ML-r2SCAN+rVV10 with HSE06 band edges predicts that the InSb(111)A/AlGa3N4(010) [wurtzite (11-20)] heterointerface has a valence offset (film less substrate) of 2.17 eV.
ML-r2SCAN meta-GGA gives V6InSb (Pm-3) an energy of formation of -0.10 eV per atom.
ML-r2SCAN with HSE06 band edges gives an oxygen interstitial (O(i)) in O11Pt2SiSn4 (C2/c) (in the growth environment that most promotes this defect) (remark: further charges may be stable) a formation energy with Fermi level in mid gap of 1.69 eV.
ML-r2SCAN meta-GGA predicts that PdRhTe3 (Cmc2_1) has a plasma frequency of 3.17 eV.